ML-HSE predicts that Sn3ZrSi4O16 in P-4m2 has a predicted VBM–CBM gap of 4.69 eV.
ML-HSE gives AlIn₅O₄ in P2/m a predicted VBM–CBM gap of 0.00 eV.
ML-HSE gives Zn4ThN4 in P-3m1 a predicted VBM–CBM gap of 1.42 eV.
ML-HSE gives AgBaLiS₄Sn in I4̄ a predicted VBM–CBM gap of 2.32 eV.